ML estimates for possibly hypothetical materials.

V4NaC2P in P-6m2, No. 187 by ML-r2SCAN meta-GGA => imaginary part of the interband dielectric function at 5 eV 10.0
C2H4N2O2 in P2_1/c, No. 14 by ML-r2SCAN meta-GGA => r2SCAN Eg w/o SOC 2.37 eV
CaCu2S2 in P-3m1, No. 164, hydrogen interstitial (H_i) by ML-DD-RSH-CAM (remark: further charges may be stable) => donor ionization energy (0/+) 1.75 eV
Ag3Ga2P3 in P3, No. 143 by ML-r2SCAN+rVV10 => wavelength of the dip in R(λ) 575 nm
ScPt3 on diamond(110) by ML-r2SCAN with HSE06 band edges (remark: this method failed a lab check) => p-type Schottky barrier 1.12 eV
Sc6Ni16Si7 in Fm-3m, No. 225 by ML-r2SCAN meta-GGA => Debye temperature θD from the average phonon frequency 443 K
R-3m Ba3P2O8(0001) on P6322 BaAl2O4(0001) by ML-r2SCAN+rVV10 => interface dipole Δ -2.16 eV
W3VRh2 in P4/mmm, No. 123 by ML-r2SCAN meta-GGA => ρ0 × λ 8.8 ×10⁻¹⁶ Ω m²